Surrogate-model predictions

At the ML-r2SCAN with HSE06 band edges level, Tb on Cd's site in CdZnGe2P4 (space group I-4) (remark: further charges may be stable; 4f levels left out) shows a transition level below conduction band (+1/0) of 0.14 eV.
At the ML-r2SCAN with HSE06 band edges level, interstitial C (C_i) in C15H14O2 (space group P-1) (remark: further charges may be stable) shows a transition level below conduction band (+1/0) of 2.69 eV.
At the ML-r2SCAN with HSE06 band edges level, interstitial O (O_i) in Ba2Th3O8 (space group C2/m) (remark: further charges may be stable) shows a transition level below conduction band (+1/0) of 4.63 eV.
At the ML-r2SCAN with HSE06 band edges level, a Si substitutional on Ga (Si_Ga) in Sc3In9GaN13 (space group P-43m) (remark: further charges may be stable) shows a transition level below conduction band (+1/0) of 0.00 eV.
According to ML-r2SCAN with HSE06 band edges, a La substitutional on Ba (La_Ba) in BaF2 (barium fluoride) (space group Fm-3m) (remark: further charges may be stable) has a transition level below conduction band (+1/0) of 0.92 eV.
According to ML-r2SCAN with HSE06 band edges, an Al substitutional on Zr (Al_Zr) in Zr4Sn7PbO24 (space group P2_1/c) (remark: further charges may be stable) has a transition level below conduction band (+1/0) of 2.48 eV.
At the ML-r2SCAN with HSE06 band edges level, Cl on S's site in AgCuCdSiS4 (space group I-4) (remark: further charges may be stable) shows a transition level below conduction band (+1/0) of 0.03 eV.
According to ML-HSE06, F on S's site in AgZn2InS4 (space group I-42m) (remark: further charges may be stable) has a transition level below conduction band (+1/0) of 0.32 eV.
At the ML-r2SCAN+rVV10 with HSE06 band edges level, Fe on Mg's site in BaMg2P2 (space group I4/mmm) (remark: further charges may be stable) shows a transition level below conduction band (+1/0) of 0.87 eV.
According to ML-r2SCAN with HSE06 band edges, an Y substitutional on Sr (Y_Sr) in SrB2O4 (strontium metaborate) (space group Pbcn) (remark: further charges may be stable) has a transition level below conduction band (+1/0) of 0.93 eV.
According to ML-DD-RSH-CAM, a Sb substitutional on Si (Sb_Si) in ZnSiAsP (space group Cc) (remark: further charges may be stable) has a transition level below conduction band (+1/0) of 0.34 eV.
At the ML-HSE06 level, interstitial Sb (Sb_i) in RbCaAl8Sb2P7 (space group F-43m) (remark: further charges may be stable) shows a transition level below conduction band (+1/0) of 0.58 eV.
At the ML-DD-RSH-CAM level, a F substitutional on O (F_O) in Y2Se2O (space group R-3m) (remark: further charges may be stable) shows a transition level below conduction band (+1/0) of 0.08 eV.
According to ML-HSE06, Pt on Si's site in BeSiP2 (space group I-42d) (remark: further charges may be stable) has a transition level below conduction band (+1/0) of 1.33 eV.
At the ML-HSE06 level, Te on Bi's site in La3Au3Bi4 (space group I-43d) (remark: further charges may be stable) shows a transition level below conduction band (+1/0) of 0.00 eV.
According to ML-r2SCAN+rVV10 with HSE06 band edges, interstitial H in WMoS4 (space group Cmm2) (remark: further charges may be stable) has a transition level below conduction band (+1/0) of 0.58 eV.